Surrogate-model predictions

| formula | system | theory | migration barrier [eV] |
|---|---|---|---|
| fcc iridium | iodine–vacancy pair moving on the iridium sublattice | estimated r2SCAN | 2.27 |